film of Pt3Sn(111) on 4H-type SiC(11−20) by ML-r2SCAN+rVV10 (remark: this method failed a lab check) => work of separation 3.04 J/m²
film of AgMg(110) on SrHfO3(001) by ML-r2SCAN+rVV10 (remark: this method failed a lab check) => work of separation 1.22 J/m²
film of Cr(110) on corundum-type Ga2O3(01−12) by ML-r2SCAN+rVV10 (remark: this method failed a lab check) => work of separation 2.54 J/m²
film of Sn(100) on Sn-terminated Zr2SnC(0001) by ML-r2SCAN+rVV10 (remark: this method failed a lab check) => work of separation 1.42 J/m²
film of Sb(0001) on Mo-terminated MoC(0001) by ML-r2SCAN+rVV10 (remark: this method failed a lab check) => work of separation 1.74 J/m²
film of Ca(111) on Pt2Si(100) by ML-r2SCAN+rVV10 (remark: this method failed a lab check) => work of separation 3.01 J/m²
Cd(0001) on Pt2Si(101) (ThH2 structure) by ML-r2SCAN+rVV10 (remark: this method failed a lab check) => work of separation 1.87 J/m²
film of Tl(0001) on baddeleyite-type HfO2(001) by ML-r2SCAN+rVV10 (remark: this method failed a lab check) => work of separation 0.54 J/m²
Ni(001) on La2SiO5(−101) (X1 oxyorthosilicate structure) by ML-r2SCAN+rVV10 (remark: this method failed a lab check) => work of separation 1.37 J/m²
film of Ir(111) on corundum-type In2O3(11−20) by ML-r2SCAN+rVV10 (remark: this method failed a lab check) => work of separation 1.85 J/m²
film of Ni(001) on IrO2(101) by ML-r2SCAN+rVV10 (remark: this method failed a lab check) => work of separation 3.37 J/m²
film of Au(111) on Sc-terminated ScB2(0001) by ML-r2SCAN+rVV10 (remark: this method failed a lab check) => work of separation 3.91 J/m²
film of TiAl(101) on LaPO4(010) by ML-r2SCAN+rVV10 (remark: this method failed a lab check) => work of separation 0.81 J/m²
film of NiAl(110) on MgO(110) by ML-r2SCAN+rVV10 (remark: this method failed a lab check) => work of separation 1.98 J/m²
film of Ni(001) on Sr-terminated SrVO3(001) by ML-r2SCAN+rVV10 (remark: this method failed a lab check) => work of separation 1.36 J/m²
Ir(001) on WO2(100) (tugarinovite structure) by ML-r2SCAN+rVV10 (remark: this method failed a lab check) => work of separation 2.70 J/m²